Rb5Br4Cl (I4/mmm) by ML-r2SCAN+rVV10 (remark: without LO-TO splitting) → top zone-centre optical mode 150 cm⁻¹
SrCa2As2O8 (R-3) by ML-HSE (remark: without LO-TO splitting) → top zone-centre optical mode 876 cm⁻¹
strontium mercury titanium oxide (SrHg3Ti4O12) (Im-3) by ML-HSEsol (remark: without LO-TO splitting) → top zone-centre optical mode 746 cm⁻¹
BaLi2P2O7 (C2/c) by ML-r2SCANh (remark: without LO-TO splitting) → top zone-centre optical mode 1181 cm⁻¹
sodium cobalt fluoride (Na5Co3F14) (P21/c) by ML-r2SCAN+U (remark: without LO-TO splitting) → top zone-centre optical mode 602 cm⁻¹
Ni4CoInSe2S2O2 (P21/c) by ML-r2SCAN+rVV10 (remark: without LO-TO splitting) → top zone-centre optical mode 579 cm⁻¹
La2NCl2F (Ibam) by ML-r²SCAN (remark: without LO-TO splitting) → top zone-centre optical mode 565 cm⁻¹
ferroelectric CDP by ML-r²SCAN (remark: without LO-TO splitting) → top zone-centre optical mode 2960 cm⁻¹
rubidium mercury tin sulfide (Rb2HgSnS4) (P63/mmc) by ML-r2SCAN+rVV10 (remark: without LO-TO splitting) → top zone-centre optical mode 359 cm⁻¹
Al2GeS (Pna21) by ML-HSEsol (remark: without LO-TO splitting) → top zone-centre optical mode 443 cm⁻¹
niobium germanide (Nb7Ge) (P4/nmm) by ML-r²SCAN (remark: without LO-TO splitting) → top zone-centre optical mode 254 cm⁻¹
CaMoF5·2H2O (Imma) by ML-r2SCAN+U (remark: without LO-TO splitting) → top zone-centre optical mode 3741 cm⁻¹
Sn2Ni11Zr4Ge2Sb4Te6 (P4mm) by ML-r²SCAN (remark: without LO-TO splitting) → top zone-centre optical mode 277 cm⁻¹
Si4Mo9Ru3 (P42/n) by ML-r²SCAN (remark: without LO-TO splitting) → top zone-centre optical mode 406 cm⁻¹
strontium technetium oxide (Sr4Tc5O15) (P4/m) by ML-r²SCAN (remark: without LO-TO splitting) → top zone-centre optical mode 764 cm⁻¹
KBiTi2O6 (I4mm) by ML-r²SCAN (remark: without LO-TO splitting) → top zone-centre optical mode 859 cm⁻¹
terbium indium sulfide (TbInS3) (P2/m) by ML-r²SCAN (remark: without LO-TO splitting) → top zone-centre optical mode 351 cm⁻¹
C6H12N2NiO6 (P21) by ML-r2SCAN+U (remark: without LO-TO splitting) → top zone-centre optical mode 3540 cm⁻¹
yttrium magnesium arsenide (YMg2As2) (P42/mnm) by ML-r²SCAN (remark: without LO-TO splitting) → top zone-centre optical mode 309 cm⁻¹
calcium copper oxide (CaCu2O4) (Pmna) by ML-r²SCAN (remark: without LO-TO splitting) → top zone-centre optical mode 708 cm⁻¹
Ni2ZnMnMg3O8 (P21/c) by ML-r2SCAN+U (remark: without LO-TO splitting) → top zone-centre optical mode 636 cm⁻¹
lithium cadmium fluoride (Li2CdF6) (P-31m) by ML-r²SCAN (remark: without LO-TO splitting) → top zone-centre optical mode 499 cm⁻¹
TmSc3O6 (I212121) by ML-r²SCAN (remark: without LO-TO splitting) → top zone-centre optical mode 664 cm⁻¹
Al2MgSi2O8 (Pmm2) by ML-r²SCAN (remark: without LO-TO splitting) → top zone-centre optical mode 1145 cm⁻¹
B2ScAlO6 (C2/m) by ML-r²SCAN (remark: without LO-TO splitting) → top zone-centre optical mode 1287 cm⁻¹
barium calcium indium selenide (Ba2Ca2In2Se) (I4/mmm) by ML-r2SCAN+rVV10 (remark: without LO-TO splitting) → top zone-centre optical mode 254 cm⁻¹
cesium rhenium oxide (Cs5ReO6) (C2/m) by ML-r²SCAN (remark: without LO-TO splitting) → top zone-centre optical mode 728 cm⁻¹
InCdBaGe6As2 (P63/mmc) by ML-r²SCAN (remark: without LO-TO splitting) → top zone-centre optical mode 268 cm⁻¹
cesium iridium oxide (Cs4IrO4) (C2/m) by ML-r2SCANh (remark: without LO-TO splitting) → top zone-centre optical mode 700 cm⁻¹
Y2SiGeO6 (P21212) by ML-HSE (remark: without LO-TO splitting) → top zone-centre optical mode 984 cm⁻¹
potassium actinium tungsten oxide (KAcW2O8) (C2/c) by ML-r²SCAN (remark: without LO-TO splitting) → top zone-centre optical mode 927 cm⁻¹
CrTe8Se7O32 (P1) by ML-r²SCAN (remark: without LO-TO splitting) → top zone-centre optical mode 879 cm⁻¹